Rough figures, taken from calculations and perturbed at random

{"compound": "diamond cubic Si", "space_group": "Fd-3m", "system": "Ga_{Si}–S_{Si}", "method": "approximate HSE06", "binding energy (positive if they attract) (Ga_Si(-1) + S_Si(+1) → Ga_Si–S_Si(0)) [eV]": 1.38}
{"compound": "bixbyite In2O3", "space_group": "Ia-3", "system": "Ga on In's site next to Ge on In's site", "method": "approximate HSE06", "binding energy (positive if they attract) (Ga_In(0) + Ge_In(+1) → Ga_In–Ge_In(+1)) [eV]": 0.21}
{"compound": "ferroelectric orthorhombic HfO2", "system": "C_{O}–N_{O}", "method": "approximate HSE06", "binding energy (positive if they attract) (C_O(-2) + N_O(-1) → C_O–N_O(-3)) [eV]": -0.38}
{"compound": "monoclinic ZrO2", "system": "Ca_{Zr}–N_{O}", "method": "approximate HSE06", "remark": "the host may rearrange around Ca_Zr–N_O(0)", "binding energy (positive if they attract) (Ca_Zr(-2) + N_O(+2) → Ca_Zr–N_O(0)) [eV]": 1.12}
{"compound": "4H-SiC", "system": "V_{Si}–V_{Si}", "method": "approximate HSE06", "remark": "v_Si–v_Si(-2) can rearrange into a lower defect; v_Si can rearrange into a lower defect", "binding energy (positive if they attract) (v_Si(-1) + v_Si(-1) → v_Si–v_Si(-2)) [eV]": -0.71}
{"compound": "β-Si3N4", "system": "Hf_{Si}–V_{N}", "method": "approximate HSE06", "binding energy (positive if they attract) (Hf_Si(-1) + v_N(-1) → Hf_Si–v_N(-2)) [eV]": 2.63}
{"compound": "hexagonal La2O3", "space_group": "P-3m1", "system": "F_{O}–Y_{La}", "method": "approximate HSE06", "binding energy (positive if they attract) (F_O(-1) + Y_La(0) → F_O–Y_La(-1)) [eV]": 0.18}
{"compound": "rutile SnO2", "space_group": "P42/mnm", "system": "Ga_{Sn}–N_{O}", "method": "approximate HSE06", "binding energy (positive if they attract) (between neutral defects) [eV]": 0.52}
{"compound": "wurtzite GaN", "system": "Ge_{Ga}–V_{Ga}", "method": "approximate HSE06", "binding energy (positive if they attract) (Ge_Ga(+1) + v_Ga(-3) → Ge_Ga–v_Ga(-2)) [eV]": 1.55}
{"compound": "α-Al2O3", "system": "Mg_{Al}–Zn_{Al}", "method": "approximate HSE06", "binding energy (positive if they attract) (Mg_Al(-1) + Zn_Al(0) → Mg_Al–Zn_Al(-1)) [eV]": -0.02}
{"compound": "wurtzite AlN", "space_group": "P63mc", "system": "Si_{Al}–V_{N}", "method": "approximate HSE06", "remark": "Si_Al–v_N(-4) may not be converged", "binding energy (positive if they attract) (Si_Al(-1) + v_N(-2) + e⁻ → Si_Al–v_N(-4)) [eV]": 2.58}
{"compound": "CaF2", "space_group": "Fm-3m", "system": "F_{i}–F_{i}", "method": "approximate HSE06", "binding energy (positive if they attract) (F_i(0) + F_i(0) → F_i–F_i(0)) [eV]": 0.19}
{"compound": "zinc-blende SiGe", "space_group": "F-43m", "system": "vacancy of Ge next to a vacancy of Si, an ordered alloy", "method": "approximate HSE06", "remark": "v_Ge–v_Si(0) can rearrange into a lower defect; v_Ge–v_Si can rearrange into a lower defect; v_Ge(0) can rearrange into a lower defect", "binding energy (positive if they attract) (between neutral defects) [eV]": 2.09}
{"compound": "zinc-blende ZnS", "space_group": "F-43m", "system": "Cl_{S}–V_{S}", "method": "approximate HSE06", "binding energy (positive if they attract) (Fermi level at the valence band's top) [eV]": -0.79}
{"compound": "HfZrO4", "space_group": "Pc", "system": "Mg on Hf's site next to Mg on Hf's site, an ordered alloy", "method": "approximate HSE06", "remark": "Mg_Hf–Mg_Hf(-4) can rearrange into a lower defect; Mg_Hf–Mg_Hf(-4) may not be converged", "binding energy (positive if they attract) (Fermi level at mid-gap) [eV]": -0.59}
{"compound": "cubic CdTe", "system": "V_{Cd}–H_{i}", "method": "approximate HSE06", "binding energy (positive if they attract) (Fermi level at the conduction band's bottom) [eV]": 1.03}
{"compound": "α-SnO", "system": "Ga_{Sn}–Na_{Sn}", "method": "approximate HSE06", "binding energy (positive if they attract) (between neutral defects) [eV]": 0.58}
{"compound": "α-quartz GeO2", "system": "F_{O}–V_{O}", "method": "approximate HSE06", "binding energy (positive if they attract) (Fermi level at mid-gap) [eV]": 0.16}
{"compound": "2H-WS2", "space_group": "P63/mmc", "system": "N_{S}–H_{i}", "method": "approximate HSE06", "binding energy (positive if they attract) (N_S(-1) + H_i(+1) → N_S–H_i(0)) [eV]": 2.86}
{"compound": "zinc-blende GaAs", "space_group": "F-43m", "system": "B_{Ga}–O_{As}", "method": "approximate HSE06", "remark": "the host may rearrange around O_As(-1)", "binding energy (positive if they attract) (B_Ga(0) + O_As(-1) → B_Ga–O_As(-1)) [eV]": 0.73}
{"compound": "MgO", "space_group": "Fm-3m", "system": "N on O's site next to Na on Mg's site", "method": "approximate HSE06", "binding energy (positive if they attract) (between neutral defects) [eV]": 1.89}
{"compound": "alpha-quartz SiO2", "space_group": "P3221", "system": "P_{Si}–Sn_{Si}", "method": "approximate HSE06", "binding energy (positive if they attract) (P_Si(+1) + Sn_Si(0) → P_Si–Sn_Si(+1)) [eV]": 0.1}
{"compound": "cubic InP", "space_group": "F-43m", "system": "Cd_{In}–Cd_{In}", "method": "approximate HSE06", "binding energy (positive if they attract) (Cd_In(-1) + Cd_In(-1) → Cd_In–Cd_In(-2)) [eV]": -0.49}
{"compound": "zircon (ZrSiO4)", "system": "N_{O}–P_{Si}", "method": "approximate HSE06", "binding energy (positive if they attract) (N_O(+1) + P_Si(+1) → N_O–P_Si(+2)) [eV]": 0.04}